A fitted model's guesses for materials that may not exist:

InSe(0001) [P6₃/mmc]/tetragonal BaSrTi₂O₆(110) [perovskite (100)] by ML-r2SCAN+rVV10 with HSE06 band edges → valence band offset E_v(InSe) − E_v(BaSrTi₂O₆) 1.4 eV
SrAu₂As₂ (space group I4/mmm, No. 139), (101)-oriented surface by ML-r²SCAN → surface energy per unit area 0.4 J/m²